ML-r2SCAN+rVV10 gives triclinic MoC2Br2 [#2] an elastic constant (C12) of 20 GPa.